Estimates, from a fitted model

# ML-estimated energy of formation [eV atom⁻¹]; ML-estimated Debye temperature [kelvins]
CaHo0.91W0.09O3 (No. 62): -3.48, 429
Ca6Co6Cd2O17: -2.07, 400
CoIn2O4 (No. 227): -1.75, 422
La2Ti: -0.01, 175
NH4Al(CrO4)2: -1.71, 578
Ta6Si5: -0.58, 432
NaDyTeO2F4: -2.90, 273
AlOF: -3.73, 828